Surrogate-model predictions for known or invented materials (not calculations)

[ML-r2SCAN+rVV10 with HSE06 band edges] Re(0001) deposited on ZnO(10−10): Schottky barrier height for electrons = 0.03 eV
[ML-r2SCAN+rVV10 with HSE06 band edges] Cr(110) deposited on NaF(001): Schottky barrier height for electrons = 3.02 eV
[ML-r2SCAN+rVV10 with HSE06 band edges] V(110) on MoO3(100) (molybdite structure): Schottky barrier height for electrons = 0.35 eV
[ML-r2SCAN+rVV10 with HSE06 band edges] Rh(001) on Hf-ended SrHfO3(101) (orthorhombic perovskite structure): Schottky barrier height for electrons = 3.04 eV
[ML-r2SCAN+rVV10 with HSE06 band edges] Cu₃Au(111) deposited on Hf-terminated SrHfO₃(010): Schottky barrier height for electrons = 2.70 eV
[ML-r2SCAN+rVV10 with HSE06 band edges] Nb(110) deposited on β-gallia-type Ga₂O₃(010): Schottky barrier height for electrons = 0.52 eV
[ML-r2SCAN+rVV10 with HSE06 band edges] Pd(001) on Ca-ended CaTiO3(010) (orthorhombic perovskite structure): Schottky barrier height for electrons = 1.63 eV
[ML-r2SCAN+rVV10 with HSE06 band edges] Al₃Sc(111) deposited on Sn-terminated CaSnO₃(010): Schottky barrier height for electrons = 0.64 eV
[ML-r2SCAN+rVV10 with HSE06 band edges] Pt(001) deposited on Mg-terminated KMgF₃(001): Schottky barrier height for electrons = 5.62 eV
[ML-r2SCAN+rVV10 with HSE06 band edges] La(111) deposited on Si-terminated La₂SiO₅(010): Schottky barrier height for electrons = 1.24 eV
[ML-r2SCAN+rVV10 with HSE06 band edges] Hf(0001) deposited on KBr(110): Schottky barrier height for electrons = 1.23 eV
[ML-r2SCAN+rVV10 with HSE06 band edges] Os(0001) deposited on Sr-terminated SrHfO₃(010): Schottky barrier height for electrons = 2.69 eV
[ML-r2SCAN+rVV10 with HSE06 band edges] Na(110) deposited on YTaO₄(010): Schottky barrier height for electrons = 0.49 eV
[ML-r2SCAN+rVV10 with HSE06 band edges] Sc(0001) deposited on CaTiO₃(001): Schottky barrier height for electrons = -0.05 eV
[ML-r2SCAN+rVV10 with HSE06 band edges] Ag(001) deposited on BaWO₄(001): Schottky barrier height for electrons = 1.94 eV
[ML-r2SCAN+rVV10 with HSE06 band edges] RuAl(110) deposited on ZnTiO₃(10−14): Schottky barrier height for electrons = 1.38 eV
[ML-r2SCAN+rVV10 with HSE06 band edges] Ag(111) on BN(0001) (layered boron nitride structure): Schottky barrier height for electrons = 2.97 eV
[ML-r2SCAN+rVV10 with HSE06 band edges] Na(110) deposited on polar orthorhombic hafnia-type ZrO₂(210): Schottky barrier height for electrons = 0.85 eV
[ML-r2SCAN+rVV10 with HSE06 band edges] Ir(111) deposited on NaF(110): Schottky barrier height for electrons = 4.27 eV
[ML-r2SCAN+rVV10 with HSE06 band edges] Fe(110) deposited on YAlO₃(001): Schottky barrier height for electrons = 3.18 eV
[ML-r2SCAN+rVV10 with HSE06 band edges] Ag(001) on NaCl(001) (rock salt structure): Schottky barrier height for electrons = 2.63 eV
[ML-r2SCAN+rVV10 with HSE06 band edges] Cr(110) deposited on ZnF₂(100): Schottky barrier height for electrons = 1.39 eV
[ML-r2SCAN+rVV10 with HSE06 band edges] W(110) deposited on CaO(110): Schottky barrier height for electrons = 1.44 eV
[ML-r2SCAN+rVV10 with HSE06 band edges] Ru(0001) deposited on Ti-terminated PbTiO₃(100): Schottky barrier height for electrons = 0.77 eV
[ML-r2SCAN+rVV10 with HSE06 band edges] Rh(111) on Li2O(110) (antifluorite structure): Schottky barrier height for electrons = 3.89 eV
[ML-r2SCAN+rVV10 with HSE06 band edges] Pd(111) deposited on WO₃(001): Schottky barrier height for electrons = 0.35 eV
[ML-r2SCAN+rVV10 with HSE06 band edges] RuAl(110) deposited on Ti-terminated PbTiO₃(100): Schottky barrier height for electrons = 0.73 eV
[ML-r2SCAN+rVV10 with HSE06 band edges] In(101) deposited on corundum-type Al₂O₃(0001): Schottky barrier height for electrons = 4.85 eV
[ML-r2SCAN+rVV10 with HSE06 band edges] Ni(001) deposited on YAlO₃(100): Schottky barrier height for electrons = 3.29 eV
[ML-r2SCAN+rVV10 with HSE06 band edges] La(111) deposited on LaGaO₃(120): Schottky barrier height for electrons = 1.53 eV
[ML-r2SCAN+rVV10 with HSE06 band edges] Ni(001) deposited on MgO(110): Schottky barrier height for electrons = 3.13 eV
[ML-r2SCAN+rVV10 with HSE06 band edges] NiAl(110) on Na2O(111) (antifluorite structure): Schottky barrier height for electrons = 2.63 eV